Estimated by a model fitted to DFT

crystal & method & remark & work of separation per unit area [J/m^2] \\
\hline
Cu3Au-type PaIr3(100)/cubic Laves phase PrPt2(111) interface & ML-r²SCAN+rVV10 & - & 4.48 \\
tetragonal Bi2O2Se(103)/cubic BaSnO3(110) interface & ML-r²SCAN+rVV10 & - & 1.04 \\
NaTl-type LiGa(111)/antifluorite Na2O(111) interface & ML-r²SCAN+rVV10 & this method failed a lab check: work of separation & 0.86 \\
cubic Co2MnGa(110)/tetragonal MoSi2(001) interface & ML-r²SCAN+rVV10 & - & 3.79 \\
M'-GdTaO4(001)/CsCl-type TlCl(100) interface & ML-r²SCAN+rVV10 & - & 0.35 \\
hexagonal ZrB2(10-11)/hexagonal TaSi2(10-11) interface & ML-r²SCAN+rVV10 & - & 3.52 \\
P6/mmm LaGa2(0001) on Fm-3m Ag(111) & ML-r²SCAN+rVV10 & - & 2.03 \\
fcc Pb(100)/monoclinic Hf2Te(001) interface & ML-r²SCAN+rVV10 & - & 0.92 \\
tetragonal MgH2(100)/monoclinic Lu2WO6(001) interface & ML-r²SCAN+rVV10 & - & 1.73 \\
perovskite KMgH3(100)/tetragonal ZrO2(001) interface & ML-r²SCAN+rVV10 & - & 0.37 \\
P21/c LaVO4(011) on Pbam Ca2SnO4(111) & ML-r²SCAN+rVV10 & - & 1.18 \\
TiSi2(111) [Fddd]/cubic CsPbF3(100) interface & ML-r²SCAN+rVV10 & this method failed a lab check: work of separation & 0.66 \\
P-62m Pd2Si(10-10) on P63/mmc Ru(0001) & ML-r²SCAN+rVV10 & - & 3.92 \\
cementite-type Cr3C(001)/orthorhombic NiGe(001) interface & ML-r²SCAN+rVV10 & - & 4.6 \\
Pm-3m FeNi3(111) on P63/mmc Re(0001) & ML-r²SCAN+rVV10 & - & 4.94 \\
orthorhombic MgGeN2(100)/rhombohedral GeTe(11-20) interface & ML-r²SCAN+rVV10 & - & 0.92 \\
C2/m Ni3Sn4(001) on Pm-3n Nb3Sn(100) & ML-r²SCAN+rVV10 & - & 2.93 \\
Cmcm MgTi2O5(110) on Cmc21 Zn2PN3(100) & ML-r²SCAN+rVV10 & - & 1.42 \\
Fm-3m Cu(100) on Fm-3m PbS(100) & ML-r²SCAN+rVV10 & this method failed a lab check: work of separation & 1.42 \\
cubic TaIr3(100)/tetragonal LaCuOSe(102) interface & ML-r²SCAN+rVV10 & this method failed a lab check: work of separation & 2.52 \\
cubic ScAl3(111)/cubic TaIr3(111) interface & ML-r²SCAN+rVV10 & - & 4.96 \\
β-W(110)/tetragonal NbPd3(112) interface & ML-r²SCAN+rVV10 & - & 4.63 \\
cubic ZrRh3(110)/α-CdP2(100) interface & ML-r²SCAN+rVV10 & this method failed a lab check: work of separation & 2.9 \\
cubic LuRh2(100)/CsCl-type NdZn(100) interface & ML-r²SCAN+rVV10 & - & 3.68 \\